Cu3Sn3H7C11N8 (Fm-3) by ML-r2SCAN+rVV10 shifted to the HSE06 gap → onset of direct absorption at 1 per μm 3.38 eV
Cu₂SrTeSe₄ (I-42m) by ML-DFT-r2SCAN → bulk over shear modulus 3.92